Q: What does ML-PBEsol give for orthorhombic Hf₁₇TaAlIn₃ (Cmcm, #63)?
A: The shear modulus G is 51 GPa.

Task: estimate the ML-r2SCAN on a learned potential's paths result for sulfur vacancy diffusion in rhombohedral Mo₃S₂ (R-3m, #166) (path: the easiest).
Answer: barrier height for migration 1.86 eV

Q: What does ML-r2SCAN+rVV10 give for monoclinic BaPt(CCl)₄·4H₂O (C2/c, #15)?
A: The shear modulus G is 8.1 GPa.

Q: What does ML-PBEsol give for tetragonal Ta₂NO₆ (110) (P4₂/mnm, #136)?
A: The E_surf is 0.47 J/m^2.

Q: What does ML-r2SCAN+rVV10 give for amorphous Hf76La17Fe7 oxynitride with 41% N (remark: a learned potential made the glass)?
A: The density is 8.98 g/cm³.

Task: estimate the ML-r2SCAN+rVV10 with HSE06 band edges result for Fd-3m ZrW2(111) on P4/nmm LiOH(001) (remark: this method failed a lab check).
Answer: Schottky barrier height for electrons 1.28 eV

Q: What does ML-r2SCAN with HSE06 band edges give for an oxygen dopant on a nitrogen site in cubic ScN (Fm-3m, #225) (remark: further charges may be stable)?
A: The charge-state transition level (0/1−) referenced to the VBM is 1.38 eV.

Q: What does ML-r2SCAN give for tetragonal Na₂Ba₃Sb₂V₂Zr₂O₇ (I4/mmm, #139)?
A: The compression modulus is 83 GPa.

Q: What does ML-r2SCAN give for the (10-10) surface of BaMg6Cu4 (P-6m2)?
A: The E_surf is 0.80 J/m^2.

Q: What does ML-r2SCAN+rVV10 give for rhombohedral PrBiS₃ (R3c, #161)?
A: The ΔHf is -1.37 eV atom⁻¹.

Q: What does ML-HSE06+SOC give for the In₀.₈₁₂₅Al₀.₁₂₅Ga₀.₀₆₂₅As/GaAs heterojunction, (001) orientation, at the in-plane lattice constant of Zn₀.₃₇₅Cd₀.₆₂₅Se (remark: this method failed a lab check)?
A: The valence band discontinuity ΔEv (positive if higher in In₀.₈₁₂₅Al₀.₁₂₅Ga₀.₀₆₂₅As) is -0.18 eV.

Task: estimate the ML-r2SCAN result for SrV4O9 (P4/n).
Answer: mean κ_lat at room temperature with no phonon–isotope scattering (r2SCAN phonon BTE) 7.2 W m-1 K-1

Q: What does ML-r2SCAN+rVV10 with HSE06 band edges give for the ZnAl₂Se₄(100)/LiAlSi(110) heterojunction?
A: The valence band discontinuity ΔEv (positive if higher in ZnAl₂Se₄) is -1.88 eV.

Q: What does ML-r2SCAN give for RhGa in contact with AlGaAs₂(001)?
A: The interfacial energy is 0.98 J/m^2.

Q: What does ML-DD-RSH-CAM give for a dysprosium dopant on a silver site in tetragonal BaAgTeF (P4/nmm, #129) (remark: further charges may be stable; 4f levels left out)?
A: The charge-state transition level (0/1−) referenced to the VBM is 2.69 eV.

Task: estimate the ML-HSE06 result for Na3Cr2TaS6 (C2/m).
Answer: estimated Eg 0.24 eV